# ML estimates for possibly hypothetical materials (not simulated directly)

With ML-r2SCAN meta-GGA, we obtain for Er$_2$SnO$_5$ in Amm2 a static relative permittivity of 12. With ML-r²SCAN+rVV10, with HSE06's ε∞, we obtain for Mg$_4$MnS$_5$ in I$\bar{4}$ a static relative permittivity of 6.3. With ML-r2SCAN meta-GGA, we obtain for YTaCo$_2$Sb$_2$ in Pmn2$_1$ a static relative permittivity of 26. Calculations on K$_7$PbPdTa$_7$O$_{24}$ in R3m with ML-r2SCAN meta-GGA yield a static relative permittivity of 92. Calculations on BaNbO$_4$ in I4$_1$/a with ML-PBEsol+U yield a static relative permittivity of 11. With ML-r²SCANh, we obtain for libethenite-type zinc hydroxyphosphate a static relative permittivity of 8. With ML-r²SCAN+U and HSE06, we obtain for CaUO$_3$ in Pnma a static relative permittivity of 22. With ML-r2SCAN meta-GGA, we obtain for Bi$_3$PaO$_7$ in P$\bar{1}$ a static relative permittivity of 44. With ML-r2SCAN meta-GGA, we obtain for Ba$_2$Y$_2$S$_5$ in Pnma a static relative permittivity of 14. With ML-r2SCAN meta-GGA, we obtain for Bi$_4$P$_2$O$_{11}$ in P$\bar{1}$ a static relative permittivity of 37. Calculations on Sr$_6$Ca$_4$Ge$_5$O$_{20}$ in P$\bar{1}$ with ML-r²SCANh yield a static relative permittivity of 13. With ML-r2SCAN meta-GGA, we obtain for Na$_2$Pb$_2$O$_3$ in C2/m a static relative permittivity of 11. Calculations on SiBrCl$_2$F in P2$_1$ with ML-r2SCAN meta-GGA yield a static relative permittivity of 3.6. Calculations on CsLuMn$_{15}$Si$_7$O$_{31}$ in R$\bar{3}$m with ML-r²SCAN+U and HSE06 yield a static relative permittivity of 11. With ML-r²SCAN+U and HSE06, we obtain for Sr2VF9 in P-3m1 a static relative permittivity of 12. With ML-r2SCAN meta-GGA, we obtain for La2Al4O9 in Pbam a static relative permittivity of 15. Calculations on Hf$_2$TiS$_6$ in C2/m with ML-r²SCAN0 yield a static relative permittivity of 64. Calculations on Cs$_4$Re$_2$O$_9$ in P2$_1$ with ML-r²SCAN0 yield a static relative permittivity of 7. With ML-r2SCAN meta-GGA, we obtain for Ca4SbAsO in I4mm a static relative permittivity of 19. With ML-PBEsol+U, we obtain for pyrochlore neodymium hafnate a static relative permittivity of 29. With ML-r2SCAN meta-GGA, we obtain for YMgAl$_3$Ga$_2$Te$_{10}$ in Imma a static relative permittivity of 13. Calculations on Ba$_2$UVO$_6$ in R$\bar{3}$m with ML-PBEsol+U yield a static relative permittivity of 28. With ML-r²SCAN+U and HSE06, we obtain for NaLuMg$_3$Zn$_2$WO$_{10}$ in P1 a static relative permittivity of 17. With ML-r²SCAN0, we obtain for HfAl$_2$ZnO$_6$ in C2/m a static relative permittivity of 11.